These calculated values have been blurred a little, so none is exact

approximate HSE06 predicts that substitutional Ca on the Al sublattice next to interstitial Cu in α-Al2O3 has a +2/+1 charge-state transition energy above the VBM of 1.57 eV.